a-Hf0.9Ca0.1O1.9 on top of GaN | ML-r2SCAN with hybrid band edges (remark: a learned potential made the glass; this method failed a lab check) | conduction-band offset (Hf0.9Ca0.1O1.9 minus GaN) 1.9 eV